Machine-learning estimates for known or invented materials (not calculations).

Compound, Theory, Remark, Predicted E_Tauc [eV]
amorphous Nb69Al16Ti15 oxide, ML-r2SCAN with HSE06's shift, a learned potential made the glass; this method failed a lab check, 4.19
amorphous B36Ga28W19Zn17 oxide, ML-r2SCAN with HSE06's shift, a learned potential made the glass; this method failed a lab check, 4.49
a-Hf0.51Si0.36Ta0.13O2.06, ML-r2SCAN with HSE06's shift, a learned potential made the glass; this method failed a lab check, 5.29
a-Te0.44Se0.38Sb0.18, ML-r2SCAN with HSE06's shift, a learned potential made the glass; this method failed a lab check, 0.72
amorphous In3Se97, ML-r2SCAN with HSE06's shift, a learned potential made the glass; this method failed a lab check, 1.41
amorphous silicon zirconium oxynitride (Si0.94Zr0.06O1.455N0.364), ML-r2SCAN with HSE06's shift, a learned potential made the glass; this method failed a lab check, 4.79
amorphous Si69Ti31 oxynitride with 95% N, ML-r2SCAN with HSE06's shift, a learned potential made the glass; this method failed a lab check, 3.21
amorphous Si95Al5 oxynitride with 23% N, ML-r2SCAN with HSE06's shift, a learned potential made the glass; this method failed a lab check, 5.79
amorphous Ge48Sb16Sn7Te29, ML-r2SCAN with HSE06's shift, a learned potential made the glass; this method failed a lab check, 0.27
a-Al0.57Ca0.23P0.2O1.59, ML-r2SCAN with HSE06's shift, a learned potential made the glass; this method failed a lab check, 6.25
a-Al0.45Mg0.22Si0.17Ba0.16O1.4, ML-r2SCAN with HSE06's shift, a learned potential made the glass; this method failed a lab check, 5.59
a-Se0.54Ge0.28Ga0.18, ML-r2SCAN with HSE06's shift, a learned potential made the glass; this method failed a lab check, 1.15